Cu4O10S3 (space group P-1) by ML-DFT (r2SCAN) → longitudinal elastic wave velocity (vl) 4.02 km s⁻¹
Sn5Hf (space group Cmmm) by ML-DFT (r2SCAN) → longitudinal elastic wave velocity (vl) 3.24 km s⁻¹
PdMg2Sc2 (space group I4/mmm) by ML-DFT (r2SCAN) → longitudinal elastic wave velocity (vl) 5.23 km s⁻¹
Ni3SnGe (space group Pmma) by ML-DFT (r2SCAN) → longitudinal elastic wave velocity (vl) 5.28 km s⁻¹